# Surrogate-model predictions for possibly hypothetical materials

With ML-DFT (r2SCAN), we obtain for orthorhombic Y4Ru4O13F in Imm2 a bulk modulus K of 195 GPa.